## InAs (F-43m), V on In's site, in the growth that favours it most
ML-r²SCAN+rVV10 with HSE06 band edges results
remark: further charges may be stable
defect formation energy at mid-gap: 1.2 eV

## tetragonal Cu2WTe4 (I-42m)
ML-DFT-HSE06 results
electronic part of the relative permittivity (εel): 10

## ZnAgI3 (I-42d)
ML-DFT-HSE06 results
estimated energy band gap: 3.4 eV

## tetragonal MgAu4InSn6 (I-4), (121) surface plane
ML-DFT-r2SCAN results
surface energy γ: 0.5 J/m²

## Ni3Mo on amorphous HfO2 with 2 O/nm² between them
ML-DFT-r2SCAN results
remark: a learned potential made the glass; this method failed a lab check
effective work function of the metal on the dielectric: 4.5 eV

## tetragonal MnBe3Br6Cl2 (I4/mcm)
ML-r²SCAN+U and HSE06 results
static relative permittivity: 4.7

## Fm-3m CaSe(100) on P21/c LaTaO4(100)
ML-r²SCAN+rVV10 with HSE06 band edges results
valence band offset (CaSe relative to LaTaO4): 2.7 eV

## La2MgScSiN5 (P-1), Y on Si's site, in the growth that favours it most
ML-r²SCAN with HSE06 band edges results
remark: further charges may be stable
defect formation energy at mid-gap: 2.6 eV

## trigonal BaZnO2 (0001)/tetragonal InPS4 (100) interface
ML-r²SCAN+rVV10 results
remark: this method failed a lab check
work of separation (WoS): 0.9 J/m²

## monoclinic MgCuP2O7 (P21/c), (110) surface plane
ML-r²SCAN+U results
ionization potential: 7.2 eV

## amorphous Al2O3 covered by crystalline ZrAlN2, with 4.5 O/nm² at the interface
ML-DFT-r2SCAN results
remark: a learned potential made the glass; this method failed a lab check
effective work function of the metal on the dielectric: 3.8 eV

## AgTa0.75Sb0.25O3/CaZr0.75Ti0.25O3, strained to KNb0.25Sb0.75O3 (001)
an ML model of a dielectric-dependent hybrid + spin-orbit coupling results
remark: this method failed a lab check
valence band offset (AgTa0.75Sb0.25O3 relative to CaZr0.75Ti0.25O3): 0.7 eV

## YF3 (111) with an In (101) overlayer
ML-r²SCAN+rVV10 with HSE06 band edges results
Schottky barrier Φn: 3.8 eV

## Ta2O5 (P-3c1)
ML-r²SCAN+U results
remark: without LO-TO splitting
highest phonon wavenumber at q = 0 (without LO–TO splitting): 938 cm^-1

## orthorhombic FePaO4 (Cmmm), (010) surface plane, from the bulk band edges
ML-r²SCAN+U results
ionization potential: 7.0 eV

## amorphous HfO2 covered by crystalline W3Tc
ML-DFT-r2SCAN results
remark: a learned potential made the glass; this method failed a lab check
effective work function of the metal on the dielectric: 4.1 eV